Estimated by a model fitted to DFT

monoclinic HfO2, complex of a vacancy on the O site and interstitial Cu / ML-predicted HSE06 / charge-conserving binding energy for v_O(0) + Cu_i(+1) → v_O–Cu_i(+1) 1.59 eV
wurtzite AlN (P63mc), Re substituting for Al next to Ga occupying one Al site / estimated HSE06 (remark: shallow levels aren't counted) / E(+1/0) − E_VBM 3.32 eV